A fitted model's guesses (not first-principles results).

Calculations on huttonite (O4SiTh) with ML-DFT (r2SCAN) yield an optical dielectric constant calculated with r2SCAN of 3.80.
Calculations on As16Ca21Sr3 [P-3m1] with ML-DFT (r2SCAN) yield an optical dielectric constant calculated with r2SCAN of 7.34.
Calculations on C22H26F6N6O8PtS2 [P-1] with ML-hybrid DFT (HSE06) yield an ion-clamped dielectric constant of 2.63.
With ML-r2SCAN and HSE06, we obtain for Cd2Sb2O7 [Imma] an ion-clamped dielectric constant of 3.93.